Estimates, from a fitted model

# ML-estimated band gap [eV]; ML-estimated compression modulus [GPa]; ML-estimated average atomic volume [Å^3]; ML-estimated static dielectric constant; ML-estimated high-frequency dielectric constant
Sb1.2As0.8Te3, 0.40, 36, 30, 240, 49
Li10Mn2Sb4S13, 1.97, 37, 19.7, 15, 6.1
GeNa4Se4, 2.47, 23, 26, 9, 4.3
RbCS4WO16, 3.34, 21, 14.4, 9, 2.9
potassium auride (KAu), 1.78, 20, 30, 9, 7.3
HoO8RbSbTl9, 1.93, 29, 22, 19, 6.1
Cd0.64Cu0.36O, 1.52, 130, 12.2, 16, 6.3
EuZn2Cd9As8, 0.53, 57, 24, 22, 15
GaAs0.93Bi0.07, 0.99, 73, 23, 14, 12
Ag9Ge4Rb4S12, 2.30, 34, 24, 9, 5.3
GeNa2SrTe4 (R3c, no. 161), 1.38, 22, 32, 13, 6.5
Li0.3Ag0.7AlSe2, 2.76, 51, 24, 8, 5.3
In0.32Ga0.68Sb (F-43m, no. 216), 0.46, 54, 30, 16, 15
AlS3Tl, 2.34, 23, 25, 15, 5.4
BCl2KMg2O3, 7.34, 31, 19.9, 4.4, 2.1
Ag2Sb4Sn2Te11, 0.33, 34, 31, 75, 28
CuInS1.85Se0.15, 1.41, 66, 21, 11, 7.1
Br3La2, 0.73, 27, 33, 11, 7.1
Cs2Zn3(SnS4)2, 3.00, 24, 28, 8, 4.4
Bi2Cl2CrO11, 2.95, 37, 14.8, 16, 4.0
In2Se4Sn, 1.15, 40, 26, 42, 11
KSbTe2, 0.50, 24, 35, 38, 13
In1.72Cu0.28Se2.3, 1.14, 38, 27, 12, 7.5
In1.6Ag0.4Se2.65, 1.16, 34, 28, 11, 7.0
EuBe0.1Zn1.9P2, 1.24, 65, 20, 17, 11
GaHg2KTe4, 1.11, 21, 32, 15, 9
Bi2Ca2Cd2S, 0.48, 42, 28, 25, 12
Ba2InSbTe4.8Se0.2, 1.24, 32, 35, 26, 10
CsKS3Sn, 2.92, 16, 33, 7.9, 3.7
La1.32Bi0.68Se3, 0.66, 58, 27, 46, 13
Ag0.94Cu0.06GaS2, 2.62, 67, 21, 9, 5.8
Al4B1.94Yb0.06O9, 7.01, 190, 9.0, 7.7, 2.7